Properties predicted by machine learning for real and hypothetical materials (not first-principles results):

ML-r2SCAN + spin-orbit coupling predicts that orthorhombic Ba3PN [Pmn2_1] has a linear spin-splitting coefficient of the conduction band of 0.085 eV Å.
ML-r2SCAN + spin-orbit coupling predicts that Cs4KRb3Hg2As4 [R-3m] has a linear spin-splitting coefficient of the conduction band of 0.000 eV Å.
ML-r2SCAN + spin-orbit coupling gives TiIrZnAl [F-43m] a linear spin-splitting coefficient of the conduction band of 0.101 eV Å.
ML-r2SCAN + spin-orbit coupling predicts that monoclinic C2H8N10O4 [P2_1/c] has a linear spin-splitting coefficient of the conduction band of 0.000 eV Å.
ML-r2SCAN + spin-orbit coupling predicts that triclinic C6H16YN14O10 [P-1] has a linear spin-splitting coefficient of the conduction band of 0.000 eV Å.
ML-r2SCAN + spin-orbit coupling gives monoclinic LaSiAs2P [P2_1] a linear spin-splitting coefficient of the conduction band of 0.095 eV Å.
ML-r2SCAN + spin-orbit coupling gives orthorhombic MgPbS2 [Pmmm] a linear spin-splitting coefficient of the conduction band of 0.000 eV Å.
ML-r2SCAN + spin-orbit coupling gives NaSbS2 [P21/c] a linear spin-splitting coefficient of the conduction band of 0.000 eV Å.
ML-r2SCAN + spin-orbit coupling gives cubic Cs2SBr6 [Fm-3m] a linear spin-splitting coefficient of the conduction band of 0.000 eV Å.
ML-r2SCAN + spin-orbit coupling predicts that monoclinic CsZnSbS3 [C2/c] has a linear spin-splitting coefficient of the conduction band of 0.000 eV Å.
ML-r2SCAN + spin-orbit coupling predicts that orthorhombic Ho2PoS2 [Immm] has a linear spin-splitting coefficient of the conduction band of 0.000 eV Å.
ML-r2SCAN + spin-orbit coupling predicts that triclinic Hg(PF6)I [P1] has a linear spin-splitting coefficient of the conduction band of 0.159 eV Å.